Estimates, from a fitted model

Table. ML-estimated energy gap [eV].
SrICl, 5.86
Cs3Ag9(PSe4)4, 1.99
GaBi25S39, 1.27
La1.92Y0.08O3, 5.44
K3Y0.99Nd0.01P2O8, 7.53
FeBr1.8F0.2, 3.96
Cs3Ag9(NbS4)4, 2.39
Fe2Se3, 0.76
Fm-3m K2ZrF0.4Cl3.6Br2, 3.69
OsGe1.3Si0.7, 0.58
CsAuS5, 2.11
Rb4La2CdF12, 7.62
Na3AgAs4Se8, 1.77
BaMn2B3N5, 2.43
Zr0.9CrCuGe0.1S4, 0.98
In6SiTe10, 1.02
Ag6BrPSe5, 1.51
Sc0.35Ga0.65N, 3.64
Fm-3m Pb0.53Sr0.47Se, 1.42
Zn2Ag3PO6, 2.66
P-3m1 CaMg1.38Zn0.62N2, 2.78
Sr3Sc2Co2S2O5, 1.68
K0.06Cs0.94, 3.36
BiI0.14Br0.86, 0.28
P-1 HfLi2O7Si2, 6.93
Cs2PtS2, 1.91
KBiAg2S3, 1.55
SiLiIn, 0.61
Lu0.19Tm0.81VO4, 3.67
SmMn3V4S9.6O2.4, 0.73
Li4.5Ga0.5TeS6, 2.28
CsPb2Cl4.7Br0.3, 4.31